Surrogate-model predictions

compound, space group, case, method, result
InGaZnO4, P2/m, "O self-interstitial paired with a Ca substitutional on Ga, ordered alloy phase", ML-predicted DFT-HSE06, pairing energy (positive = bound) for neutral defects 1.14 eV
rutile GeO2, P4_2/mnm, Lu substitutional on Ge paired with an I substitutional on O, ML-estimated DFT-HSE06, pairing energy (positive = bound) for EF at the VBM 2.04 eV
h-BN, -, Sn substitutional on B paired with an Al substitutional on B, estimated DFT-HSE06, pairing energy (positive = bound) for (Al_B-Sn_B)⁺ from Al_B⁰ + Sn_B⁺ 0.11 eV
CdTe, -, Nb substitutional on Cd paired with a F substitutional on Te, estimated DFT-HSE06, pairing energy (positive = bound) for (F_Te-Nb_Cd)⁰ from F_Te⁺ + Nb_Cd⁰ + e⁻ 0.64 eV